Surrogate-model predictions

Formula	Method	Remark	Work of separation per unit area [J m-2]
NdCd(110) (Pm-3m) grown on ZnO(11-20) (P63mc)	ML-predicted r²SCAN+rVV10	this method failed a lab check: work of separation	2.22
ScSe(100) (Fm-3m) grown on Pt2Si(112) (I4/mmm)	ML-predicted r²SCAN+rVV10	-	2.22
Pd7Se4(010) (P21212) grown on Ni2In3(01-11) (P-3m1)	ML-predicted r²SCAN+rVV10	-	2.15
P-3m1 SiTe2(0001) on C2/m Y2Si2O7(110)	ML-predicted r²SCAN+rVV10	this method failed a lab check: work of separation	0.41